| crystal | symmetry | method | birefringence |
|---|---|---|---|
| FeAgP2Se2O6 | P-1 | ML-HSE06 | 0.184 |
| Sn<sub>2</sub>As<sub>2</sub>O<sub>7</sub> | P2<sub>1</sub>, monoclinic | ML-HSE06 | 0.076 |
| Ra<sub>8</sub>O<sub>13</sub> | R-3, rhombohedral | ML-r²SCANh, of the electrons alone, at long wavelengths | 0.026 |
| CaSiTe<sub>3</sub> | P-1, triclinic | ML-HSE06 | 0.346 |
| ZnSb2O4 | C2/m | ML-r²SCAN and r²SCAN+rVV10 | 0.241 |
| Na<sub>2</sub>ZrS<sub>3</sub> | C2/m, monoclinic | ML-HSE06 | 0.340 |
| SrZn<sub>2</sub>As<sub>2</sub> | I4/mmm, tetragonal | ML-r2SCAN | 0.282 |
| HgSi<sub>2</sub>O<sub>5</sub> | P-1, triclinic | ML-HSE06 | 0.102 |
| BeInGaSe4 | I-4 | ML-r²SCAN and r²SCAN+rVV10 | 0.029 |
| CdIr<sub>2</sub>Se<sub>4</sub> | Fd-3m, cubic | ML-r2SCAN | 0.000 |
| FeIn(BO<sub>3</sub>)<sub>2</sub> | R-3, rhombohedral | ML-HSE06 | 0.111 |
| EuCo<sub>3</sub>O<sub>6</sub> | C2/m, monoclinic | ML-HSE06 | 0.382 |
| LiCaMgGaS<sub>4</sub> | P-1, triclinic | ML-r²SCAN, of the electrons alone, at long wavelengths | 0.048 |
| NaInHfF<sub>6</sub> | P-31c, trigonal | ML-HSE06 | 0.010 |
| RbSrF3 | Pm-3m | ML-r2SCAN | 0.000 |
| ordered CaMgZn<sub>1.5</sub>Cd<sub>1.5</sub>O<sub>5</sub> | C2/m, monoclinic | ML-HSE06 | 0.025 |